# Predictions of a model fitted to DFT for real and hypothetical materials (not simulated directly)

Q: What does ML-DFT-r2SCAN give for the (010) surface of BaIn2Te2S2 in Cccm?
A: The surface energy is 0.33 J/m2.

Task: estimate the ML-DFT-r2SCAN result for the (112) surface of tetragonal SrMg6Si2 in P4/mmm, tetragonal.
Answer: surface energy 0.80 J/m2

Q: What does ML-DFT-r2SCAN give for the (01-12) surface of trigonal Au2MnGa2 in P-3m1, trigonal?
A: The surface energy is 0.88 J/m2.

Q: What does ML-DFT-r2SCAN give for the (001) surface of tetragonal Nb3P in I4/mcm, tetragonal?
A: The surface energy is 2.41 J/m2.

Task: estimate the ML-DFT-PBEsol result for the (201) surface of orthorhombic CeAu4Al in Cmmm, orthorhombic.
Answer: surface energy 1.17 J/m2

Q: What does ML-DFT-r2SCAN give for the (100) surface of orthorhombic Ti22FeN21 in Cmmm, orthorhombic?
A: The surface energy is 1.49 J/m2.

Q: What does ML-DFT-r2SCAN give for the (101) surface of La4ZnAl3 in P4/mmm?
A: The surface energy is 1.03 J/m2.

Task: estimate the ML-DFT-r2SCAN result for the (001) surface of tetragonal BaSrCa2Ni in P4/mmm, tetragonal.
Answer: surface energy 0.44 J/m2

Q: What does ML-DFT-r2SCAN give for the (100) surface of orthorhombic Ca2ZnO3 in Immm, orthorhombic?
A: The surface energy is 0.73 J/m2.

Task: estimate the ML-DFT-r2SCAN result for the (110) surface of cubic Mg20TiCoSb14 in F-43m, cubic.
Answer: surface energy 0.53 J/m2

Task: estimate the ML-r2SCAN+D4 result for the (-112) surface of triclinic ordered GeSe0.25Te0.75 in P-1, triclinic.
Answer: surface energy 0.26 J/m2

Task: estimate the ML-DFT-r2SCAN result for the (101) surface of monoclinic ordered Hf1.5Zr0.5N in Pm, monoclinic.
Answer: surface energy 2.28 J/m2